CuZn(110) on LaInO3(010) (orthorhombic perovskite structure) by ML-r2SCAN+rVV10 with HSE06 band edges → E$_{c}$ − E$_{F}$ at the interface 1.89 eV
Nb(110) on BaWO$_{4}$(001) by ML-r2SCAN+rVV10 with HSE06 band edges → E$_{c}$ − E$_{F}$ at the interface 1.48 eV
Pd(111) on ThO$_{2}$(111) by ML-r2SCAN+rVV10 with HSE06 band edges → E$_{c}$ − E$_{F}$ at the interface 3.15 eV
Bi(0001) on PbF$_{2}$(110) by ML-r2SCAN+rVV10 with HSE06 band edges → E$_{c}$ − E$_{F}$ at the interface 2.53 eV
Cu(111) on ZrO2(111) (baddeleyite structure) by ML-r2SCAN+rVV10 with HSE06 band edges → E$_{c}$ − E$_{F}$ at the interface 1.37 eV
Ca(111) on Y2Si2O7(110) (thortveitite structure) by ML-r2SCAN+rVV10 with HSE06 band edges → E$_{c}$ − E$_{F}$ at the interface 1.26 eV
Ag(001) on KTaO3(110) (cubic perovskite structure) by ML-r2SCAN+rVV10 with HSE06 band edges → E$_{c}$ − E$_{F}$ at the interface -0.40 eV
Hf(0001) on BiOCl(001) by ML-r2SCAN+rVV10 with HSE06 band edges → E$_{c}$ − E$_{F}$ at the interface 0.08 eV
Fe(110) on SrF$_{2}$(111) by ML-r2SCAN+rVV10 with HSE06 band edges → E$_{c}$ − E$_{F}$ at the interface 3.06 eV
CuZn(110) on CaMoO$_{4}$(001) by ML-r2SCAN+rVV10 with HSE06 band edges → E$_{c}$ − E$_{F}$ at the interface 0.60 eV
Pb(001) on YPO4(100) (zircon structure) by ML-r2SCAN+rVV10 with HSE06 band edges → E$_{c}$ − E$_{F}$ at the interface 3.34 eV
NiAl(110) on Bi$_{2}$O$_{3}$(010) by ML-r2SCAN+rVV10 with HSE06 band edges → E$_{c}$ − E$_{F}$ at the interface 1.05 eV
Ba(110) on Y2O3(110) (bixbyite structure) by ML-r2SCAN+rVV10 with HSE06 band edges → E$_{c}$ − E$_{F}$ at the interface 1.05 eV
Be(0001) on Nb$_{2}$O$_{5}$(100) by ML-r2SCAN+rVV10 with HSE06 band edges → E$_{c}$ − E$_{F}$ at the interface 0.46 eV
Be(0001) on ZrSiO$_{4}$(100) by ML-r2SCAN+rVV10 with HSE06 band edges → E$_{c}$ − E$_{F}$ at the interface 1.94 eV
CoAl(110) on rutile-structured TiO$_{2}$(100) by ML-r2SCAN+rVV10 with HSE06 band edges → E$_{c}$ − E$_{F}$ at the interface 0.34 eV